Task: estimate the ML-r2SCAN meta-GGA result for BaZnSb14 (Pnma).
Answer: hole mass 0.6 m_e

Q: What does ML-r2SCAN meta-GGA give for Ba8Ac2Tl2Ru2O19 (P3_121, no. 152)?
A: The hole mass is 12 m_e.

Task: estimate the ML-r2SCAN meta-GGA result for Ca2HoTaO6 (P21/c).
Answer: hole mass 4 m_e

Q: What does ML-r²SCAN+rVV10 give for Na3LaU2Te6 (C2/m, no. 12)?
A: The hole mass is 3.2 m_e.

Task: estimate the ML-r²SCAN+U+rVV10 result for AgCoScF6 (P-31c, no. 163).
Answer: hole mass 8 m_e

Task: estimate the ML-r2SCAN meta-GGA result for Cd2TeO5 (C2/c, no. 15).
Answer: hole mass 2.7 m_e

Task: estimate the ML-r²SCAN+U result for Fe7Mo3O18 (Cmmm, no. 65).
Answer: hole mass 7 m_e

Q: What does ML-r²SCAN+rVV10 give for Na2CeI2Br4 (I4/mmm)?
A: The hole mass is 1.9 m_e.